| Formula | Theory | Remark | Schottky barrier height for holes [eV] |
|---|---|---|---|
| TiAl(101) (P4/mmm) on a Bi₂OS₂(001) (P4/nmm) substrate | ML-r2SCAN+rVV10 with HSE06 band edges | this method failed a lab check | 1.4 |
| PtSb(101̄1) (P6₃/mmc) on an InP(110) (F4̄3m) substrate | ML-r2SCAN+rVV10 with HSE06 band edges | this method failed a lab check | 0.9 |